{"formula": "La4CAs", "sg": "C2/c, No. 15", "xc": "ML-DFT-PBEsol", "G [GPa]": 16.2}
{"formula": "titanium dioxide (TiO2)", "sg": "Pbca, No. 61", "case": "O diffusion via vacancies, ion charge: -2, path: the easiest", "xc": "ML-r2SCAN on a learned potential's paths", "diffusion barrier [eV]": 1.04}
{"formula": "lutetium oxyselenide (Lu2O2Se)", "sg": "P-3m1, No. 164", "case": "Se(O), in the growth that favours it most", "xc": "ML-r2SCAN with HSE06 band edges", "remark": "further charges may be stable", "formation energy with the Fermi level at midgap [eV]": 2.63}
{"formula": "junction between calcium hafnate and KSb0.75Nb0.25O3, (001) orientation, at the in-plane lattice constant of GdScO3", "xc": "an ML model of a dielectric-dependent hybrid+SOC", "remark": "this method failed a lab check", "conduction band lineup (KNb0.25Sb0.75O3 measured from CaHfO3) [eV]": -3.77}
{"formula": "FeSr on an a-SiO2 substrate", "xc": "ML-DFT-r2SCAN", "remark": "a learned potential made the glass", "work of separation with slabs frozen at the interface geometry [J/m^2]": 2.39}
{"formula": "CaCu2GeS4", "sg": "P3121, No. 152", "case": "V(S)[0], S-rich", "xc": "ML-DFT-r2SCAN", "defect formation enthalpy ΔHf [eV]": 1.97}
{"formula": "non-crystalline As0.46Si0.29Te0.25", "xc": "ML-r2SCAN+rVV10", "remark": "a learned potential made the glass", "density (d) [g cm⁻³]": 4.37}
{"formula": "orthoenstatite magnesium metasilicate", "xc": "ML-DFT-r2SCAN", "optical dielectric constant": 2.68}
{"formula": "CoRhBi", "sg": "F-43m, No. 216", "xc": "ML-r2SCAN+rVV10", "Drude plasma frequency [eV]": 3.78}
{"formula": "non-crystalline silicon barium oxynitride (Si0.97Ba0.03O0.985N0.657)", "xc": "ML-r2SCAN with HSE06's shift", "remark": "a learned potential made the glass; this method failed a lab check", "predicted Tauc gap [eV]": 5.22}
{"formula": "BaNi on an a-Al2O3 substrate, interfacial oxygen 4.5 nm⁻²", "xc": "ML-DFT-r2SCAN", "remark": "a learned potential made the glass; this method failed a lab check", "Φm,eff [eV]": 3.18}
{"formula": "InGaSe3(10-10) surface", "sg": "P61, No. 169", "xc": "ML-DFT-r2SCAN", "surface energy γ [J/m^2]": 0.36}